Estimates, from a fitted model

# ML-estimated average volume per atom [Å³]; ML-estimated bulk modulus [GPa]; ML-estimated ΔH_f [eV/at.]
Ga9Ge2SbCl16 27.1 17.6 -1.2
Rb3Nb3B2O12 13.73 122 -2.7
Na3Au7 20.2 74 -0.29
Sr₂CaFeCr₂F₁₄ 13.35 69 -3.5
Gd₂TlAg₃Te₅ 29.3 39.9 -0.8
HoC4NO9 15.54 35.8 -1.6
K₂MnI₆ 39.3 13.1 -1.0
Ba₂In₀.₈Ga₀.₂SbS₅ 27.0 43.3 -1.4